compound  space group  case  theory  remark  result
Be2TiO4  P4322  Ti on Be's site, in the growth that favours it most  ML-r2SCAN with HSE06 band edges  further charges may be stable  formation energy with Fermi level in mid gap -2.03 eV
trigonal rubidium hexafluorogermanate  -  vacant F site, in the growth limit that most favours this defect  ML-r2SCAN with HSE06 band edges  further charges may be stable  formation energy with Fermi level in mid gap 0.32 eV
orthorhombic ZnBe₂SeS₂  Cmc2₁  N substituting for S  an ML model of the study of a defect (r2SCAN+rVV10, against HSE06's band edges, with one trapped carrier's self-interaction removed)  further charges may be stable  defect's formation energy in mid-gap, under the growth that favours it 1.02 eV
monoclinic Ag₂Al₂Te₃Se  C2  vacant Se site, in the growth limit that most favours this defect  ML-r2SCAN+rVV10 with HSE06 band edges  further charges may be stable  formation energy with Fermi level in mid gap 1.88 eV
Ga7InP8  F-43m  Be on Ga's site  an ML model of the study of a defect (r2SCAN, against HSE06's band edges)  further charges may be stable  defect's formation energy in mid-gap, under the growth that favours it -0.11 eV
triclinic discandium trisulfide (Sc₂S₃)  P1̄  O substituting for S, in the growth limit that most favours this defect  ML-r2SCAN with HSE06 band edges  further charges may be stable  formation energy with Fermi level in mid gap 0.84 eV
P2O5  Pmmn  Nb on P's site, in the growth that favours it most  ML-r2SCAN+rVV10 with HSE06 band edges  further charges may be stable  formation energy with Fermi level in mid gap 1.62 eV
orthorhombic lutetium orthoaluminate (LuAlO₃)  Pnma  interstitial Al, in the growth limit that most favours this defect  ML-r2SCAN with HSE06 band edges  further charges may be stable  formation energy with Fermi level in mid gap 4.49 eV
tetragonal BaSr₃Ti₄O₁₂  P4/mmm  interstitial Ni atom  an ML model of the study of a defect (r2SCAN, against HSE06's band edges)  further charges may be stable  defect's formation energy in mid-gap, under the growth that favours it 1.40 eV
tetragonal HfZr₃O₈  I4̄2m  interstitial Mg atom  an ML model of the study of a defect (r2SCAN, against HSE06's band edges, with one trapped carrier's self-interaction removed)  further charges may be stable  defect's formation energy in mid-gap, under the growth that favours it -0.05 eV
monoclinic CrVO₂(OH)₂  C2/m  N substituting for H, in the growth limit that most favours this defect  ML-r2SCAN with HSE06 band edges  further charges may be stable  formation energy with Fermi level in mid gap 2.17 eV
CaSn3S4  Pm  Co on Sn's site, in the growth that favours it most  ML-r2SCAN+rVV10 with HSE06 band edges  further charges may be stable  formation energy with Fermi level in mid gap 1.08 eV
ZnGeO3  R-3  interstitial Cu  an ML model of the study of a defect (r2SCAN, against HSE06's band edges)  further charges may be stable  defect's formation energy in mid-gap, under the growth that favours it 1.85 eV
rhombohedral KLaSe₂  R3̄m  Sb substituting for La, in the growth limit that most favours this defect  ML-r2SCAN+rVV10 with HSE06 band edges  further charges may be stable  formation energy with Fermi level in mid gap 0.84 eV
rhombohedral indium(II) sulfide (InS)  R3m  F substituting for S, in the growth limit that most favours this defect  ML-r2SCAN+rVV10 with HSE06 band edges  further charges may be stable  formation energy with Fermi level in mid gap 0.94 eV
trigonal AlSiP  P3m1  interstitial H atom, in the growth limit that most favours this defect  ML-r2SCAN with HSE06 band edges  further charges may be stable  formation energy with Fermi level in mid gap 1.67 eV
tetragonal silicon(IV) sulfide (SiS₂)  I4̄2d  In substituting for Si  an ML model of the study of a defect (r2SCAN, against HSE06's band edges)  further charges may be stable  defect's formation energy in mid-gap, under the growth that favours it 0.51 eV
tetragonal oxovanadium(V) phosphate (VO(PO₄))  P4/n  N substituting for O, in the growth limit that most favours this defect  ML-r2SCAN+rVV10 with HSE06 band edges  further charges may be stable  formation energy with Fermi level in mid gap 3.78 eV
CuScS2  P3m1  Zr on Sc's site, in the growth that favours it most  ML-r2SCAN with HSE06 band edges  further charges may be stable  formation energy with Fermi level in mid gap 0.42 eV
orthorhombic perovskite calcium hafnium sulfide  -  Li substituting for Ca, in the growth limit that most favours this defect  ML-r2SCAN with HSE06 band edges  further charges may be stable  formation energy with Fermi level in mid gap 0.50 eV
MgHgSi2P4  I-4  interstitial H, in the growth that favours it most  ML-r2SCAN with HSE06 band edges  further charges may be stable  formation energy with Fermi level in mid gap 1.35 eV
tetragonal Sr₄P₂O  I4/mmm  P antisite on the O site, in the growth limit that most favours this defect  ML-r2SCAN+rVV10 with HSE06 band edges  further charges may be stable  formation energy with Fermi level in mid gap 2.43 eV
MgCdSe2  P3m1  interstitial Cu, in the growth that favours it most  ML-r2SCAN+rVV10 with HSE06 band edges  further charges may be stable  formation energy with Fermi level in mid gap 0.82 eV
monoclinic sodium yttrium diphosphate (NaYP₂O₇)  P2₁  vacant Y site, in the growth limit that most favours this defect  ML-r2SCAN with HSE06 band edges  further charges may be stable  formation energy with Fermi level in mid gap 1.44 eV